Surrogate-model predictions

ML-HSE06 gives the Be_Hf substitutional defect and a single In atom replacing Hf side by side in zircon-type HfSiO4 (remark: shallow levels aren't counted) a -2/-3 level below the conduction band minimum of 5.42 eV.
surrogate HSE06 predicts that F at a P site next to In on the Ga site in cubic GaP (remark: shallow levels aren't counted) has a transition level below conduction band (+2/+1) of 1.42 eV.
ML-predicted HSE06 predicts that substitutional C on the O sublattice paired with a Fe interstitial in C-type Y2O3 (remark: shallow levels aren't counted) has a transition level below conduction band (+2/+1) of 2.82 eV.
ML-estimated HSE06 predicts that the Ca_Hf-N_i pair in monoclinic HfO2 in P21/c (remark: shallow levels aren't counted) has a -3/-5 thermodynamic level below the CBM of 1.55 eV.
surrogate HSE06 predicts that the F_O-Si_O complex in InGaZnO4 in P2/m (an ordered alloy) (remark: shallow levels aren't counted) has a +3/+1 transition level relative to the CBM (downward) of 1.4 eV.
estimated HSE06 predicts that the nearest-neighbour configuration of the As-on-N substitution and an interstitial C atom in wurtzite AlN (remark: shallow levels aren't counted) has a transition level below conduction band (+1/0) of 3.04 eV.
ML-estimated HSE06 predicts that the Y-on-Ca substitution directly beside the Zn-on-Ca substitution in fluorite CaF2 (remark: shallow levels aren't counted) has an energy of the +1/-1 transition below the conduction band bottom of 1.82 eV.
ML-estimated HSE06 gives the H_i defect adjacent to substitutional W on the Ga site in wurtzite GaN in P63mc (remark: shallow levels aren't counted) a charge transition level (+4/+3) below the conduction band minimum of 2.4 eV.
surrogate HSE06 gives Ti on W's site next to a vacancy of Se in bulk 2H-WSe2 (remark: shallow levels aren't counted) a transition level below conduction band (0/-1) of 1.24 eV.
ML-estimated HSE06 gives the 1NN complex of substitutional Ag on the Si site with substitutional N on the Si site in silicon (remark: shallow levels aren't counted) a +1/0 transition level relative to the CBM (downward) of 0.95 eV.
ML-estimated HSE06 predicts that Na on Mg's site next to P on Mg's site in rock-salt MgO (remark: shallow levels aren't counted) has a +2/0 transition level relative to the CBM (downward) of 3.24 eV.
ML-predicted HSE06 gives Ga on O's site next to Zn on Ge's site in quartz-type GeO2 (remark: shallow levels aren't counted) a transition level below conduction band (+3/+2) of 3.82 eV.
estimated HSE06 predicts that Te on N's site next to Zr on Si's site in β-Si3N4 (remark: shallow levels aren't counted) has a CBM-referenced depth of ε(+1/0) of 2.32 eV.
surrogate HSE06 gives the Ge_Ga-H_i pair in In0.5Ga0.5As, with In and Ga in alternate (001) planes (the real alloy is mostly random) (remark: shallow levels aren't counted) an energy of the +2/0 transition below the conduction band bottom of 0.19 eV.